Approximate values: calculated results with some random noise added.

The approximate r2SCAN (VASP, unrelaxed, k points: 4) prediction for the segregation energy relative to the bulk of B for Ge in the film (site 5, with 5 Ti and 3 Ge as neighbours) at a contact of amorphous Ti0.50Ge0.50 on Ge, sample 3 is about -0.33 eV.
For Al on Y's site next to Ge on Y's site in cubic Y2O3 (Ia-3), we find the approximate HSE06 hybrid DFT binding energy E<sub>b</sub> for neutral defects (positive = bound) to be about 0.84 eV.
Entry for Al substituting for Ge or Si at the Si/Si<sub>0.75</sub>Ge<sub>0.25</sub>(001) interface (1.66×10¹⁴ per cm²) (remark: the alloy is an ordered stand-in): approximate HSE06 hybrid DFT segregation energy from bulk Si<sub>0.75</sub>Ge<sub>0.25</sub> = -0.02 eV.
The predicted binding energy E<sub>b</sub> for C<sub>Al</sub><sup>1+</sup> + C<sub>O</sub><sup>6+</sup> → (C<sub>Al</sub>-C<sub>O</sub>)<sup>7+</sup> (positive = bound) for C substituting for Al paired with C substituting for O (C<sub>Al</sub>–C<sub>O</sub>) in alpha-Al<sub>2</sub>O<sub>3</sub> (No. 167) (remark: the host may rearrange around C_Al–C_O(+7); C_Al–C_O(+7) may not be converged; C_O(+6) may not be converged; a level of C_Al–C_O may be missing), using approximate HSE06 hybrid DFT, is 1.10 eV.
If approximate r2SCAN+rVV10 is used for monolayer WS2 on Ti2CCl2, the resulting energy per unit area to separate the interface into unrelaxed slabs is 0.3 J/m2.
Within the approximate r2SCAN meta-GGA approximation, the (0 0 1) in-plane migration barrier for Ga migration by the interstitial mechanism in WSe2 (P63/mmc, bulk 2H, charge +1) (remark: r2SCAN's barrier changed by -0.13 eV from the smaller supercell to the larger, so it may not be converged in the cell's size) takes the value about 0.8 eV.
The entry for Al on Hf's site next to Al on Hf's site in monoclinic HfO2 (P21/c) records the approximate HSE06 hybrid DFT binding energy E<sub>b</sub> for neutral defects (positive = bound) as about 1.9 eV.
Estimated grain boundary segregation free energy for the Ru(Nb) alloy at 600 K (approximate r2SCAN meta-GGA): -0.09 eV.
